Machine-learning estimates for possibly hypothetical materials (not calculations).

Calculations on K₂S₄SbTl (C2, no. 5) with ML-GW (G0W0 from r²SCAN) yield a predicted electronic band gap of 3.35 eV.